These calculated values have been blurred a little, so none is exact.

With the approximate r²SCAN functional, the segregation energy (from the interior of Si0.75Ge0.25) for O_i at the Si0.75Ge0.25/Si(001) heterointerface (areal density 0.84 × 10¹⁴ cm⁻²) (remark: the alloy is an ordered stand-in; a nearly equal site gives another shift) works out to 0.0 eV.
For the shift of the electron barrier for In for Si in plane 3 (site 2, with 4 Si as neighbours) at a contact of amorphous Ni0.50Si0.50 on Si, sample 3, the approximate r2SCAN (VASP, relaxed, spin orbit: False) value is about 0.03 eV.
Here the binding energy (positive if they attract) (between neutral defects) for the Ca_Zr–N_O complex in baddeleyite (zirconium oxide) (remark: the host may rearrange around Ca_Zr–N_O(0); the host may rearrange around Ca_Zr(0)) is given by approximate HSE as about 2.59 eV.
At the approximate r2SCAN+rVV10 with HSE06 band edges level, the conduction offset (film less substrate) for the BP (110) (F-43m)/BeTe (110) (F-43m) heterojunction is about -0.7 eV.
For the free energy of segregation to grain boundaries for Cd in W at 550 K, the approximate r²SCAN value is about -1.4 eV.
The binding energy (positive if they attract) (Al_Si(0) + Mg_Si(-1) → Al_Si–Mg_Si(-1)) for Al on Si's site next to Mg on Si's site in β-Si3N4 (P63/m), according to approximate r²SCAN, is about 0.00 eV.
Method: approximate HSE06+SOC; property: electron barrier from the first layer into the second; structure: the GaSb/In0.0625Al0.9375P0.1875Sb0.8125 heterojunction on GaSb(110); value: about 0.15 eV.
Using approximate r²SCAN, we find that the migration barrier (in all three dimensions) for migration of the C interstitial in rhombohedral lithium metatantalate (q = +4) (remark: In r2SCAN a form with the displaced host atom further from the guest, or the host further rearranged, lies up to 0.2 eV below the lowest compact form) is 1.58 eV.
